Rough figures, taken from calculations and perturbed at random

We ran approximate HSE06 on interstitial hydrogen in monoclinic Ga2O3 (remark: at or just beyond a band edge in HSE06) and found that its (+1/-1) level measured from the valence band maximum is 4.5 eV.